Surrogate-model predictions

Within ML-estimated r²SCAN+rVV10, a film of rhombohedral SrSn₂As₂(0001) on β-Ta₂N(112̄1̄) is found to have a work per unit area to separate the interface into two free surfaces of 1.42 J m⁻².

a film of rhombohedral PdCoO₂(011̄5) on trigonal CdAs₂O₆(101̄0) was studied in ML-estimated r²SCAN+rVV10 (remark: this method failed a lab check: work of separation), where its work per unit area to separate the interface into two free surfaces equals 1.76 J m⁻².

a film of orthorhombic LaYO₃(110) on cuprite Cu₂O(111) was studied in ML-estimated r²SCAN+rVV10, where its work per unit area to separate the interface into two free surfaces equals 1.83 J m⁻².

Within ML-estimated r²SCAN+rVV10, Nb(110) on LiGaO2(100) (β-NaFeO2 structure) (remark: this method failed a lab check: a work of adhesion's change between two substrates) is found to have a reversible work per unit area to separate the interface into two free surfaces of 2.43 J m⁻².

Within ML-estimated r²SCAN+rVV10, P63/mmc Hf(0001) on Pm-3m Sc3InN(100) is found to have a work per unit area to separate the interface into two free surfaces of 2.88 J m⁻².

a film of bcc Nb(110) on NiAs-type RhTe(101̄0) was studied in ML-estimated r²SCAN+rVV10, where its work per unit area to separate the interface into two free surfaces equals 3.09 J m⁻².

a film of orthorhombic AuSn₄(001) on bcc K(111) was studied in ML-estimated r²SCAN+rVV10, where its work per unit area to separate the interface into two free surfaces equals 1.09 J m⁻².

a film of tetragonal GeO₂(110) on cubic HfO₂(110) was studied in ML-estimated r²SCAN+rVV10, where its work per unit area to separate the interface into two free surfaces equals 1.7 J m⁻².